A fitted model's guesses for known or invented materials.

Formula & Symmetry & Theory & Spin splitting ΔE$_{VB}$ [meV] \\
\hline
Rb$_{2}$B$_{12}$Br$_{12}$ & No. 148 & ML-r²SCAN + SOC & 0.00 \\
CH$_{4}$LaNaO$_{7}$P$_{2}$ & No. 14 & ML-r²SCAN + SOC & 0.00 \\
Rb$_{3}$Y$_{2}$ScO$_{6}$ & No. 12 & ML-r²SCAN + SOC & 0.00 \\
Rb$_{2}$K$_{2}$ZnSb$_{2}$ & No. 166 & ML-r²SCAN + SOC & 0.00 \\